A fitted model's guesses for real and hypothetical materials:

ML-r²SCAN run on TiAsTe4 in #8 finished: unscreened Drude plasma frequency ħω_p = 2.92 eV